Machine-learning estimates for materials that may not exist (not simulated directly):

According to ML-r2SCAN, Au2InGe (Pmmn) has an interband ε2 (1 eV) of 49.7.
At the ML-r2SCAN level, Ac4B3C4 (P-1) shows an interband ε2 (1 eV) of 9.8.
At the ML-r2SCAN level, Y$_{3}$Mg$_{4}$MnIr$_{5}$Pt$_{4}$ (C222, no. 21) shows an interband ε2 (1 eV) of 40.2.
According to ML-r2SCAN, Nb$_{5}$Co$_{6}$Y (Immm, no. 71) has an interband ε2 (1 eV) of 28.2.